{"compound": "Fm-3m Pt(111) on Pnma Sr2Sn(100)", "method": "ML-r2SCAN+rVV10 with HSE06 band edges", "remark": "this method failed a lab check", "barrier height ΦBn [eV]": 0.25}
{"compound": "Fm-3m Pd(100) on P63/mmc MoS2(0001), fit 2", "method": "ML-r2SCAN+rVV10 with HSE06 band edges", "remark": "this method failed a lab check", "barrier height ΦBn [eV]": 0.75}
{"compound": "NaLiMn2F6", "space_group": "R3", "method": "ML-PBEsol+U", "high-frequency relative permittivity": 2.28}
{"compound": "Cr1 I1 Se1", "space_group": "No. 164", "method": "ML-r2SCAN+rVV10", "estimated VBM–CBM gap [eV]": 0.68}
{"compound": "Ca1 Er1 O2", "space_group": "No. 123", "method": "ML-DFT (r2SCAN)", "electron-phonon resistivity at 300 K [micro-ohm cm]": 15.3}
{"compound": "Al3 Ge2 Rh1 Sc3", "space_group": "No. 189", "method": "ML-DFT (r2SCAN)", "bulk modulus B [GPa]": 113}
{"compound": "Ge1 Li1 S1", "space_group": "No. 166", "method": "ML-HSEsol", "high-frequency relative permittivity": 7.46}
{"compound": "S2 W1", "space_group": "No. 194", "system": "hydrogen atom occupying a sulfur lattice site (HS)", "method": "ML-DFT (r2SCAN)", "remark": "further charges may be stable", "transition level ε(0/-) measured from the VBM [eV]": 0.99}
{"compound": "amorphous Hf45Fe26Ta19Ba10 oxide", "method": "ML-DFT (r2SCAN)", "remark": "a learned potential made the glass", "zero-frequency dielectric constant": 17.4}
{"compound": "Al1 Hf6 In2 Pd6 Sb3", "space_group": "No. 159", "method": "ML-DFT (r2SCAN)", "electron effective mass m* [m0]": 0.63}
{"compound": "amorphous Hf59Zr26Al15 oxide", "method": "ML-r2SCAN+rVV10", "remark": "a learned potential made the glass", "Young modulus [GPa]": 148}
{"compound": "interface of Si0.09375Ge0.90625 with GaP0.125Sb0.875 (substrate: GaAs(110))", "method": "ML-HSE06+SOC", "remark": "this method failed a lab check", "band offset CBM(GaP0.125Sb0.875) − CBM(Si0.09375Ge0.90625) [eV]": -0.02}